La2TeS5 [Cmcm]
functional: ML-r2SCAN+rVV10
cohesive energy with spin-orbit coupling: 4.7 eV/atom

GaNiCaZr [F-43m]
functional: ML-r2SCAN
cohesive energy with spin-orbit coupling: 4.1 eV/atom